Machine-learning estimates, not calculations

Fm-3m InTe(111) on Fm-3m Au(111) by surrogate r2SCAN+rVV10 -> work of separation (WoS) 1.56 J/m2
tetragonal Pd4Se(100)/rhombohedral InF3(01-12) by surrogate r2SCAN+rVV10 (remark: this method failed a lab check: work of separation) -> work of separation (WoS) 0.99 J/m2
Ba(110) on BaO(001) by surrogate r2SCAN+rVV10 (remark: this method failed a lab check: a work of adhesion's change between two substrates) -> interfacial cleavage energy 0.55 J/m2
orthorhombic CuTe(001)/trigonal CaMg2Sb2(0001) by surrogate r2SCAN+rVV10 (remark: this method failed a lab check: work of separation) -> work of separation (WoS) 0.45 J/m2
tetragonal Hf2Si(001)/cubic BN(110) by surrogate r2SCAN+rVV10 (remark: this method failed a lab check: work of separation) -> work of separation (WoS) 2.79 J/m2
tetragonal Ta3B2(110)/monoclinic Hf2Te(001) by surrogate r2SCAN+rVV10 -> work of separation (WoS) 2.57 J/m2
tetragonal In(001)/cubic HoN(100) by surrogate r2SCAN+rVV10 (remark: this method failed a lab check: work of separation) -> work of separation (WoS) 1.23 J/m2
cubic AgI(110)/monoclinic ScTaO4(110) by surrogate r2SCAN+rVV10 -> work of separation (WoS) 0.28 J/m2
cubic ZnSe(110)/orthorhombic RuSb2(110) by surrogate r2SCAN+rVV10 -> work of separation (WoS) 0.49 J/m2
Pm-3m TbHg(111) on P-3m1 Ti2O(0001) by surrogate r2SCAN+rVV10 -> work of separation (WoS) 3.14 J/m2
tetragonal AgIn5Se8(001)/cubic SiGe(110) by surrogate r2SCAN+rVV10 -> work of separation (WoS) 0.61 J/m2
tetragonal CoPt(101)/tetragonal La2BiO2(103) by surrogate r2SCAN+rVV10 -> work of separation (WoS) 1.8 J/m2
hexagonal TaB2(10-12)/orthorhombic Ti3B4(001) by surrogate r2SCAN+rVV10 -> work of separation (WoS) 4.85 J/m2
C2/m MgV2O6(001) on Cmcm Al2TiO5(010) by surrogate r2SCAN+rVV10 -> work of separation (WoS) 1.19 J/m2
cubic Ni(111)/TiSi2(010) [Fddd] by surrogate r2SCAN+rVV10 -> work of separation (WoS) 3.92 J/m2
hexagonal Ti5Si3(0001)/tetragonal PdHg(110) by surrogate r2SCAN+rVV10 -> work of separation (WoS) 2.99 J/m2
orthorhombic TaNi3(010)/tetragonal NbIr(110) by surrogate r2SCAN+rVV10 -> work of separation (WoS) 5.05 J/m2
P63/mmc Co(0001) on Fm-3m Al(100) by surrogate r2SCAN+rVV10 -> work of separation (WoS) 3.75 J/m2
P42/mnm RuO2(100) on I4/mmm Ca4As2O(101) by surrogate r2SCAN+rVV10 (remark: this method failed a lab check: work of separation) -> work of separation (WoS) 1.84 J/m2
cubic Al(111)/tetragonal CuInS2(103) by surrogate r2SCAN+rVV10 (remark: this method failed a lab check: work of separation) -> work of separation (WoS) 1.25 J/m2
cubic NiMnSb(110)/cubic ZnAl2O4(110) by surrogate r2SCAN+rVV10 (remark: this method failed a lab check: work of separation) -> work of separation (WoS) 1.77 J/m2
tetragonal Ta5Si3(211)/cubic Al(100) by surrogate r2SCAN+rVV10 -> work of separation (WoS) 3.13 J/m2
P6/mmm SrPd5(0001) on F-43m BeS(110) by surrogate r2SCAN+rVV10 (remark: this method failed a lab check: work of separation) -> work of separation (WoS) 1.42 J/m2
tetragonal FeNi(101)/tetragonal CuAl2(110) by surrogate r2SCAN+rVV10 -> work of separation (WoS) 3.8 J/m2